# Machine-learning estimates for real and hypothetical materials (not simulated directly)

When amorphous 57.3SnO₂-31.2ZnO-4.2In₂O₃-7.3PbO (mol%) is calculated with ML-r²SCAN+rVV10 (remark: a learned potential made the glass), the volumetric mass density is 6.56 g/cm³.
We ran ML-r2SCAN on ScS6 (P6/mmm) and found that its ρ(300 K) is 42.4 μΩ cm.
We ran ML-r²SCAN+rVV10 on NiAl(110) on SiO2(100) (rutile structure) (remark: this method failed a lab check) and found that its work of separation is 0.26 J/m2.
We ran ML-HSE06 on BrCl₂O₂Rb₇ (Imm2) and found that its predicted energy gap is 1.94 eV.
When the Ta-Ir-Ga compound TaIrGa₂ (P4/mmm) is calculated with ML-r2SCAN, the enthalpy of formation is -0.35 eV atom⁻¹.
We ran ML-HSE06 on BiIn₃Te₆ (bismuth indium telluride) (P2₁/c) and found that its predicted energy gap is 0.97 eV.
When the AlAs₀.₀₆₂₅P₀.₀₆₂₅Sb₀.₈₇₅/InGaSb (In fraction 0.1875) heterojunction, (001) orientation, at the in-plane lattice constant of Al₀.₆₂₅Ga₀.₃₇₅Sb is calculated with ML-HSE06 with spin–orbit coupling (remark: this method failed a lab check), the conduction band offset Ec(In₀.₁₈₇₅Ga₀.₈₁₂₅Sb) − Ec(AlAs₀.₀₆₂₅P₀.₀₆₂₅Sb₀.₈₇₅) is -0.49 eV.
We ran ML-HSE06 with spin–orbit coupling on Hg0.375Zn0.625S/GaAs on GaAs0.875P0.125(110) (remark: this method failed a lab check) and found that its valence band offset Ev(Hg₀.₃₇₅Zn₀.₆₂₅S) − Ev(GaAs) is -1.11 eV.
When BiScBr₆ (bismuth scandium bromide) (C2) is calculated with ML-HSE06, the electronic dielectric constant is 4.04.
When the hexagonal La(0001)/cubic NiMnSb(111) interface is calculated with ML-r²SCAN+rVV10 (remark: this method failed a lab check), the work of separation is 2.70 J/m2.
When a-Ga₄₇Te₂₆Se₂₇ is calculated with ML-r2SCAN (remark: a learned potential made the glass), the dielectric constant κ (static) is 14.0.
When O migration by the vacancy mechanism in Ra3Sc2O5S (Pnma) (charge: -2, path: the easiest) is calculated with ML-r²SCAN on a learned potential's paths, the migration barrier is 0.60 eV.
When the SiO₂(101) (I4̄2d)/hexagonal Ru(0001) interface is calculated with ML-r²SCAN+rVV10 (remark: this method failed a lab check), the work of separation is 2.33 J/m2.
We ran ML-r2SCAN on amorphous 81.9HfO₂-6.4Nb₂O₅-11.7SiO₂ (mol%) (remark: a learned potential made the glass) and found that its dielectric constant κ (static) is 17.4.
When P63/mmc Cd(10-10) on F-43m InAs(100) is calculated with ML-r²SCAN+rVV10 (remark: this method failed a lab check), the work of separation is 1.08 J/m2.
When Br₂ILi₉N₁₀ (C2/m) is calculated with ML-r2SCAN, the predicted energy gap is 2.14 eV.